Estimated by a model fitted to DFT

cubic NbO(100) grown on hexagonal CaAgP(10-10) by ML-estimated r2SCAN+rVV10 (remark: this method failed a lab check: work of separation) => interface separation energy 2.71 J/m²
cubic ThSe(100) grown on monoclinic AlNbO₄(001) by ML-estimated r2SCAN+rVV10 (remark: this method failed a lab check: work of separation) => interface separation energy 0.87 J/m²
tetragonal TaO₂(100) grown on tetragonal SnO₂(101) by ML-estimated r2SCAN+rVV10 (remark: this method failed a lab check: work of separation) => interface separation energy 3.56 J/m²
tetragonal Ta₃B₂(110) grown on rhombohedral ZnTiO₃(0001) by ML-estimated r2SCAN+rVV10 (remark: this method failed a lab check: work of separation) => interface separation energy 2.31 J/m²
C2/m BiSe2(10-1) on I4/mmm Bi2O2Te(101) by ML-estimated r2SCAN+rVV10 => interface separation energy 0.69 J/m²
Pmn21 Cu2HgSiSe4(110) on Fm-3m CaO(100) by ML-estimated r2SCAN+rVV10 => interface separation energy 0.42 J/m²
rhombohedral BaNiF₆(10-10) grown on rhombohedral AgScO₂(01-12) by ML-estimated r2SCAN+rVV10 => interface separation energy 0.67 J/m²
TiAl(101)/Sr-terminated SrMoO₃(001) (cubic perovskite structure) by ML-estimated r2SCAN+rVV10 (remark: this method has passed no lab check, and failed one on pairs that react) => work of interfacial separation per unit area 1.26 J/m²